Task: estimate the ML-HSEsol result for PtMgAg4S4 (space group C2/m, #12).
Answer: predicted smallest valence-to-conduction band separation at the same k-point 1.35 eV

Q: What does ML-HSE give for InPdF5 (space group F-43m, #216)?
A: The predicted smallest valence-to-conduction band separation at the same k-point is 3.66 eV.

Task: estimate the ML-HSE result for BaPtI4 (space group I4/mcm).
Answer: predicted smallest valence-to-conduction band separation at the same k-point 2.18 eV

Task: estimate the ML-HSE06+D3 result for SrSb2F12 (space group P-1).
Answer: predicted smallest valence-to-conduction band separation at the same k-point 7.34 eV

Task: estimate the ML-GW (G0W0 from r2SCAN) result for RbMgPO4·6H2O (space group Pmn21, #31).
Answer: predicted smallest valence-to-conduction band separation at the same k-point 8.47 eV

Task: estimate the ML-r²SCAN result for ZrAg2BaS4 (space group I222, #23).
Answer: predicted smallest valence-to-conduction band separation at the same k-point 1.14 eV

Task: estimate the ML-r2SCAN+rVV10 result for Zr2NaCs3Te3I6 (space group P63/mmc, #194).
Answer: predicted smallest valence-to-conduction band separation at the same k-point 1.15 eV

Task: estimate the ML-HSE result for CdIn2S4 (space group Imma).
Answer: predicted smallest valence-to-conduction band separation at the same k-point 1.41 eV

Task: estimate the ML-r²SCAN result for InBiO3 (space group C2/c, #15).
Answer: predicted smallest valence-to-conduction band separation at the same k-point 3.45 eV

Q: What does ML-HSE give for SiNZnP (space group R3m)?
A: The predicted smallest valence-to-conduction band separation at the same k-point is 2.32 eV.

Task: estimate the ML-r2SCAN+rVV10 result for RbSc2TlCl6 (space group Imm2).
Answer: predicted smallest valence-to-conduction band separation at the same k-point 1.54 eV

Q: What does ML-r2SCAN+rVV10 give for GeN2H6F4 (space group I-42d, #122)?
A: The predicted smallest valence-to-conduction band separation at the same k-point is 6.53 eV.

Q: What does ML-HSE give for K6V3Sb3Se2S12O (space group R3)?
A: The predicted smallest valence-to-conduction band separation at the same k-point is 2.20 eV.

Q: What does ML-r²SCAN give for Be3Cs2S4 (space group R-3m, #166)?
A: The predicted smallest valence-to-conduction band separation at the same k-point is 3.54 eV.

Q: What does ML-r2SCAN+U give for NbFeO2F4 (space group P21, #4)?
A: The predicted smallest valence-to-conduction band separation at the same k-point is 3.11 eV.

Q: What does ML-HSE give for KLa3O8 (space group C2/m)?
A: The predicted smallest valence-to-conduction band separation at the same k-point is 4.66 eV.

Q: What does ML-r²SCAN give for Rb2ReH9 (space group P-62m)?
A: The predicted smallest valence-to-conduction band separation at the same k-point is 5.61 eV.

Task: estimate the ML-HSE result for KBiS2O8 (space group P21/m, #11).
Answer: predicted smallest valence-to-conduction band separation at the same k-point 5.99 eV

Q: What does ML-r²SCAN give for YLaNa2S4 (space group C2/m, #12)?
A: The predicted smallest valence-to-conduction band separation at the same k-point is 2.90 eV.

Task: estimate the ML-HSE result for V2MnCs2O6Br2 (space group Cmm2, #35).
Answer: predicted smallest valence-to-conduction band separation at the same k-point 3.26 eV

Q: What does ML-HSE give for TiZnCaO4 (space group Cmcm, #63)?
A: The predicted smallest valence-to-conduction band separation at the same k-point is 5.05 eV.

Q: What does ML-r2SCAN+U give for Co2La5O12 (space group P1, #1)?
A: The predicted smallest valence-to-conduction band separation at the same k-point is 0.74 eV.

Task: estimate the ML-HSE result for Rb5Ca6CuSnBr21 (space group I41md).
Answer: predicted smallest valence-to-conduction band separation at the same k-point 1.43 eV

Task: estimate the ML-HSE result for URb2F8 (space group Imm2, #44).
Answer: predicted smallest valence-to-conduction band separation at the same k-point 4.48 eV